These calculated values have been blurred a little, so none is exact

Q: What does approximate HSE06 give for a complex of a Sc_Hf substitution and Sc at a Hf site in HfO2 in Pca21 (remark: the host may rearrange around Sc_Hf–Sc_Hf(+1))?
A: The ε(+1/0) − E_V is 0.79 eV.